These calculated values have been blurred a little, so none is exact

Calculations on a H interstitial defect complexed with an O-on-N antisite (H_i–O_N) in sinoite (disilicon dinitride oxide) with approximate HSE06 (remark: the host may rearrange around O_N–H_i(-2)) yield a binding energy (positive if they attract) (O_N(-1) + H_i(-1) → O_N–H_i(-2)) of 0.39 eV.
Calculations on an oxygen divacancy (V_O–V_O) in rutile (titanium(IV) oxide) with approximate HSE06 (remark: sensitive to the host's soft mode; v_O–v_O(+4) may not be converged) yield a transition level above valence band (+4/0) of 2.77 eV.
Calculations on O substituting for N complexed with Al substituting for Si (O_N–Al_Si) in β-trisilicon tetranitride with approximate HSE06 (remark: the host may rearrange around Al_Si–O_N(-2); the host may rearrange around O_N(-3); some electrons of O_N(-3) may be the host's own) yield a binding energy (positive if they attract) (Fermi level at the conduction band's bottom) of -1.39 eV.
With approximate HSE06, we obtain for Ca on Y's site next to a vacancy of Y in cubic Y2O3 (Ia-3) (remark: the host may rearrange around Ca_Y–v_Y(0); the host may rearrange around v_Y(+1)) a binding energy (positive if they attract) (Ca_Y(-1) + v_Y(+1) → Ca_Y–v_Y(0)) of 0.73 eV.
With approximate HSE06, we obtain for a F interstitial defect complexed with N substituting for O (F_i–N_O) in cubic diindium trioxide (remark: N_O–F_i(+3) can rearrange into a lower defect; N_O–F_i(+3) is lower with its parts further apart; N_O–F_i can rearrange into a lower defect; F_i can rearrange into a lower defect) a binding energy (positive if they attract) (N_O(+4) + F_i(-1) → N_O–F_i(+3)) of 1.12 eV.
Calculations on a Cl interstitial defect complexed with Sn on a lattice site (Cl_i–Sn_Si) in diamond cubic elemental silicon with approximate HSE06 yield a binding energy (positive if they attract) (between neutral defects) of 0.08 eV.
Calculations on Y substituting for Zr complexed with N substituting for O (Y_Zr–N_O) in ordered Hf0.5Zr0.5O2 (Pc, #7) (long-range-ordered alloy) with approximate HSE06 yield a binding energy (positive if they attract) (N_O(+1) + Y_Zr(-1) → N_O–Y_Zr(0)) of -0.12 eV.